Estimated by a model fitted to DFT

- alpha-quartz GeO2, Sr_Ge substitution paired with titanium in place of one germanium atom: ML-estimated HSE06 binding energy (positive if they attract) (Sr_Ge(+2) + Ti_Ge(0) → Sr_Ge–Ti_Ge(+2)) 0.7 eV
- wurtzite GaN in P63mc, V_Ga-Na_i pair: ML-HSE06 defect-pair binding energy for v_Ga(0) + Na_i(+1) → v_Ga–Na_i(+1) 1.01 eV